Surrogate-model predictions

ML-estimated HSE06 hybrid DFT run on 4H-SiC, (Br_{C} + Be_{Si}) complex finished: complex binding energy for Fermi level at the conduction band minimum (energy released on pairing) = 2.11 eV